Within ML-r2SCAN with HSE06 band edges, Cl on S's site in Ag3PS4 in Pmn21 (in the growth that favours it most) (remark: further charges may be stable) is found to have a midgap formation energy of 1.13 eV. A Na-on-Rb antisite (NaRb) in RbNa2GaO3 in Pmmn, #59 (Δμ at the growth limit of lowest defect ΔHf) was studied in ML-r2SCAN with HSE06 band edges (remark: further charges may be stable), where its midgap formation energy equals 0.29 eV. A Ca-on-Mg antisite (CaMg) in Ca4MgSi2P6 in Fddd, #70 (Δμ at the growth limit of lowest defect ΔHf) was studied in ML-r2SCAN with HSE06 band edges (remark: further charges may be stable), where its midgap formation energy equals 0.30 eV. The Li interstitial (Li_i) in ErMoSe4Br in C2/m, #12 (Δμ at the growth limit of lowest defect ΔHf) was studied in ML-r2SCAN with HSE06 band edges (remark: further charges may be stable), where its midgap formation energy equals 0.17 eV. Within an ML model of the study of a defect (r2SCAN+rVV10, against HSE06's band edges), the H interstitial (H_i) in Y2TeS2 in Immm, #71 (remark: further charges may be stable) is found to have a ΔEf of the defect at midgap under optimal growth conditions for its formation of 1.41 eV. A Zn-on-S antisite (ZnS) in Mg2ZnS3 in Cc, #9 (Δμ at the growth limit of lowest defect ΔHf) was studied in ML-r2SCAN with HSE06 band edges (remark: further charges may be stable), where its midgap formation energy equals 2.94 eV. Pb substituting for Bi (PbBi) in Bi2O2(SeO3) in Aem2, #39 (Δμ at the growth limit of lowest defect ΔHf) was studied in ML-r2SCAN+rVV10 with HSE06 band edges (remark: further charges may be stable), where its midgap formation energy equals 0.04 eV. The H interstitial (H_i) in SrClF in P4/nmm, #129 was studied in an ML model of the study of a defect (r2SCAN+rVV10, against HSE06's band edges) (remark: further charges may be stable), where its ΔEf of the defect at midgap under optimal growth conditions for its formation equals 2.43 eV. A U-site vacancy (VU) in Ca3USc2As6 in C2/m, #12 (Δμ at the growth limit of lowest defect ΔHf) was studied in ML-r2SCAN with HSE06 band edges (remark: further charges may be stable), where its midgap formation energy equals 3.17 eV. Within ML-r2SCAN with HSE06 band edges, Li substituting for Zn (LiZn) in ZnHg3Te4 in P-43m, #215 (Δμ at the growth limit of lowest defect ΔHf) (remark: further charges may be stable) is found to have a midgap formation energy of 0.25 eV. A Br-site vacancy (VBr) in Nb3BiBr7 in P3m1, #156 (Δμ at the growth limit of lowest defect ΔHf) was studied in ML-r2SCAN+rVV10 with HSE06 band edges (remark: further charges may be stable), where its midgap formation energy equals 1.46 eV. Nb on W's site in WO3 in Pbcm was studied in an ML model of the study of a defect (r2SCAN, against HSE06's band edges) (remark: further charges may be stable), where its ΔEf of the defect at midgap under optimal growth conditions for its formation equals 1.37 eV. Within an ML model of the study of a defect (r2SCAN+rVV10, against HSE06's band edges), Li on Ba's site in Ba3GeO in Pnma (remark: further charges may be stable) is found to have a ΔEf of the defect at midgap under optimal growth conditions for its formation of 0.60 eV. The H interstitial (H_i) in As3N5 in C2/c, #15 (Δμ at the growth limit of lowest defect ΔHf) was studied in ML-r2SCAN with HSE06 band edges (remark: further charges may be stable), where its midgap formation energy equals 0.68 eV. Within ML-r2SCAN with HSE06 band edges, a K interstitial (K_i) in K2SiSe3 in C2/m, #12 (Δμ at the growth limit of lowest defect ΔHf) (remark: further charges may be stable) is found to have a midgap formation energy of 1.22 eV. Within ML-r2SCAN+rVV10 with HSE06 band edges, Ba substituting for K (BaK) in antifluorite K2Te (Δμ at the growth limit of lowest defect ΔHf) (remark: further charges may be stable) is found to have a midgap formation energy of -0.50 eV.